Task: estimate the ML-DFT-r2SCAN result for HgPt5In4 in P-1, #2.
Answer: Im ε_inter at ħω = 1 eV 25.8